# Learned estimates of DFT results (not first-principles results)

formula  symmetry  case  method  defect formation energy [eV]
BaFMnSb  #129  neutral vacant Ba site (Va_Ba), Ba-rich  ML-r2SCAN  5.22
Er2NiS  #166  neutral vacant Ni site (Va_Ni), Ni-rich  ML-r2SCAN  0.77
Be4AlC2HS  P63mc  neutral S vacancy, S-rich  ML-r²SCAN+rVV10  4.87
Ba2SnO6  P21/c  neutral O vacancy, O-rich  ML-r2SCAN  0.56